## SmMgCoAsO6 (space group P-1, No. 2), at 300 K
ML-r²SCAN+U results
phonon thermal conductivity of the isotopically pure crystal: 5 W/mK

## NaAlInAgF8 (space group P1, No. 1)
ML-DFT (r2SCAN) results
hole effective mass: 20 m0